# Predictions of a model fitted to DFT for possibly hypothetical materials (not calculations)

ML-r²SCAN run on GaTlLi2O4 in I-42m, tetragonal finished: predicted Eg^dir (with SOC) = 1.7 eV
ML-HSE06 run on C16H14ZnIN2S3 in P-1, triclinic finished: predicted Eg^dir (with SOC) = 2.8 eV
ML-HSE06 run on ReWNdO8 in P2_1/c, monoclinic (remark: 4f levels left out) finished: predicted Eg^dir (with SOC) = 5.0 eV
ML-HSE06 run on Ba2MgBi2 in Cmc21 finished: predicted Eg^dir (with SOC) = 0.5 eV
ML-r2SCAN+rVV10 run on Cs8K8Ge7PbSe16 in Imm2, orthorhombic finished: predicted Eg^dir (with SOC) = 1.8 eV
ML-r2SCAN+rVV10 run on ordered MgTe0.75Se0.25 in P-43m, cubic finished: predicted Eg^dir (with SOC) = 2.6 eV
ML-HSE06 run on Zr7PtO16 in P1, triclinic finished: predicted Eg^dir (with SOC) = 3.9 eV
ML-HSE06 run on KFr2Br3 in P-3m1, trigonal finished: predicted Eg^dir (with SOC) = 5.0 eV
ML-r²SCAN run on SnAgY3Se7 in P6_3, hexagonal finished: predicted Eg^dir (with SOC) = 1.5 eV
ML-r2SCAN+rVV10 run on K2RbAlBr4 in P2/m finished: predicted Eg^dir (with SOC) = 3.5 eV
ML-HSE06 run on Ca5Mg5Sn3As10Pb2 in P1, triclinic finished: predicted Eg^dir (with SOC) = 0.9 eV
ML-r²SCAN run on Ca2HfO4 in P42/ncm finished: predicted Eg^dir (with SOC) = 4.5 eV
ML-r²SCAN run on Hg6SnV4Ge2O20 in P2_1/c, monoclinic finished: predicted Eg^dir (with SOC) = 1.5 eV
ML-r2SCAN+rVV10 run on EuFrBr3 in Cmcm, orthorhombic finished: predicted Eg^dir (with SOC) = 0.8 eV
ML-r²SCAN run on LiBaB9O15 in P21/c finished: predicted Eg^dir (with SOC) = 6.5 eV
ML-GW (G0W0@r2SCAN) run on Mn2SiO4(TiO3) in P-1 finished: predicted Eg^dir (with SOC) = 2.6 eV